Calculated results with some random noise added

diamond cubic Si (Fd-3m), Ag on Si's site next to interstitial H by approximate HSE06 (remark: at or just beyond a band edge in HSE06) -> ε(+2/+1) − E_V -0.34 eV
monoclinic HfO2 (P21/c), Lu on Hf's site next to Sr on Hf's site by approximate HSE06 (remark: the host may rearrange around Lu_Hf–Sr_Hf(+2); the host may rearrange around Lu_Hf–Sr_Hf(0)) -> transition level above valence band (+2/0) 0 eV
crystalline InGaZnO4, with Ga and Zn ordered in rows, Li on the Zn site paired with Mg on the Zn site by approximate HSE06 -> transition level above valence band (0/-1) 0.67 eV
β-Ga2O3, Ca on Ga's site next to Fe on Ga's site by approximate HSE06 -> E(0/-1) − E_VBM 1.16 eV
alpha-quartz SiO2, C_O-S_O pair by approximate HSE06 (remark: the host may rearrange around C_O–S_O(+2)) -> +2/+1 level relative to the VBM 1.43 eV
α-Al2O3 (R-3c), single La atom replacing Al paired with Y at a site normally held by Al at nearest-neighbour distance by approximate HSE06 -> transition level above valence band (0/-1) 7.94 eV
rhombohedral LaAlO3 (R-3c), nearest-neighbor pair of Sr replacing a La atom and substitutional Mg on the Al sublattice by approximate HSE06 -> transition level above valence band (0/-2) 0.99 eV
HfZrO4 (Pc), F_O substitutional defect and Al occupying one Hf site side by side, an ordered alloy by approximate HSE06 -> 0/-1 level relative to the VBM 5.57 eV
m-ZrO2, Sc_Zr-Si_Zr complex by approximate HSE06 (remark: the host may rearrange around Sc_Zr–Si_Zr(+1); the host may rearrange around Sc_Zr–Si_Zr(+2)) -> ε(+2/+1) above the valence band maximum 0.51 eV
Ge-I, Al on Ge's site next to S on Ge's site by approximate HSE06 -> transition level above valence band (+1/0) 0.36 eV
4H-SiC, Be occupying one Si site adjacent to Mg occupying one Si site by approximate HSE06 -> ε(-1/-2) above the valence band maximum 1.01 eV
wurtzite ZnO, Al on Zn's site next to interstitial H by approximate HSE06 (remark: at or just beyond a band edge in HSE06) -> ε(+2/0) above the valence band maximum 2.47 eV
wurtzite AlN (P63mc), O replacing a N atom beside Ca at an Al site by approximate HSE06 (remark: at or just beyond a band edge in HSE06) -> position of the 0/-2 level above the VBM 5.84 eV
wurtzite GaN, nearest-neighbor pair of a missing Ga atom and Sc on the Ga site by approximate HSE06 (remark: Sc_Ga–v_Ga can rearrange into a lower defect) -> energy of the +1/0 transition above the valence band top 0.29 eV